According to ML-r²SCAN, cubic As7 Bi1 Ge8 [F$\bar{4}$3m] (remark: without LO-TO splitting) has a maximum zone-center phonon frequency (no LO-TO splitting) of 269 cm-1.

According to ML-r²SCAN, the Ta(Pd) alloy at 900 K has an intergranular segregation free energy of -0.51 eV.

At the ML-r²SCAN level, orthorhombic Ir4 Ni12 Pd6 Pt3 Rh8 [Cmmm] shows a plasma frequency of 4.43 eV.

According to ML-HSE, hexagonal B3 Cu6 Fe1 Mo3 N6 [P$\bar{6}$m2] has an estimated bandgap energy of 0.00 eV.

According to ML-HSE06 + SOC, Al0.5Ga0.5As0.75P0.25/In0.25Al0.75As0.125P0.875 on AlP0.875Sb0.125(001) (remark: this method failed a lab check) has a conduction band offset (In$_{0.25}$Al$_{0.75}$As$_{0.125}$P$_{0.875}$ relative to Al$_{0.5}$Ga$_{0.5}$As$_{0.75}$P$_{0.25}$) of -0.25 eV.

At the ML model of the study of a defect (r2SCAN, against HSE06's band edges) level, F substituting for H in monoclinic C$_{3}$H$_{4}$N$_{6}$O [P2$_{1}$/c] (remark: further charges may be stable) shows a formation energy of the defect with the Fermi level at mid-gap, under growth conditions that favour it of 1.41 eV.

At the ML-r2SCAN+U level, TlHf2F7 [P2/m] shows a G of 31.4 GPa.

According to ML-r2SCAN+rVV10 with HSE06 band edges, the Rh(110)/1L-PdSe$_{2}$ contact (remark: this method failed a lab check) has an n-type SBH of 1.04 eV.

According to ML-r2SCAN+rVV10 with HSE06 band edges, Bi(0001)/AlN(10$\bar{1}$0) has an n-type SBH of 3.20 eV.

At the ML-r2SCAN+rVV10 with HSE06 band edges level, a R32 Ni$_{3}$S$_{2}$(10$\bar{1}$1) contact to I4/mmm SnF$_{4}$(001) (remark: this method failed a lab check) shows an n-type SBH of 0.06 eV.

According to ML-r2SCAN with HSE06 band edges, a Sn vacancy defect in orthorhombic SnO$_{2}$ (tin dioxide) [Pbcn] (in the growth regime where the defect forms most readily) (remark: further charges may be stable) has a defect formation enthalpy with the Fermi energy at midgap of 8.02 eV.

At the ML-r²SCAN level, Sr3Ni6In2 [Im-3m] shows a bulk elastic modulus of 62 GPa.

According to ML-r²SCAN, orthorhombic Al3 Fe2 Ga1 Os18 [C222$_{1}$] has a G of 153 GPa.

According to ML-r2SCAN with HSE06's shift, non-crystalline Mg$_{0.6}$Hf$_{0.27}$Si$_{0.13}$O$_{0.56}$N$_{0.56}$ (remark: a learned potential made the glass; this method failed a lab check) has an estimated optical band gap E$_{g}$ from the Tauc plot of 3.68 eV.

According to ML-r²SCAN, the (100) surface plane of monoclinic Ba1 Na4 Nb5 S15 [C2/m] has a work function of 4.68 eV.

According to ML-r2SCAN+rVV10, non-crystalline Al$_{54}$In$_{41}$N$_{5}$ (1.725 g/cm3) (remark: a learned potential made the glass) has a formation energy of 0.07 eV/atom.

According to ML-r2SCAN+rVV10, the HfNI bilayer (remark: this method failed a lab check) has a work of adhesion (W$_{ad}$) of 0.277 J m-2.

According to ML-r²SCAN, non-crystalline Se$_{44}$Ga$_{29}$Ge$_{27}$ (remark: a learned potential made the glass) has a static dielectric constant of 15.8.

According to ML-r2SCAN with hybrid band edges, amorphous Ga0.6Sc0.4O1.5 on 4H-SiC (remark: a learned potential made the glass; this method failed a lab check) has a conduction-edge offset (barrier for electrons) of -0.19 eV.

According to ML-r2SCAN+rVV10, the AgAs bilayer (remark: this method failed a lab check) has a work of adhesion (W$_{ad}$) of 0.418 J m-2.

According to ML-r2SCAN+rVV10, trigonal Li1 P2 S6 Sc1 [P$\bar{3}$1c] has a r2SCAN-BTE orientationally averaged lattice thermal conductivity at 300 K in the isotopically pure limit of 3.12 W/m·K.

At the ML-RPBE level, the (2$\bar{1}$1) surface plane of triclinic La2 Lu1 N7 Th4 [P1] shows a DFT (RPBE) adsorption energy for N* of -0.64 eV.

According to ML-r²SCAN, Nb3Pt on SiGe(110) has an interfacial energy per unit area (γ$_{int}$) of 0.48 J m-2.

According to ML-r2SCAN+rVV10, the PdAsS bilayer (remark: this method failed a lab check) has a work of adhesion (W$_{ad}$) of 0.458 J m-2.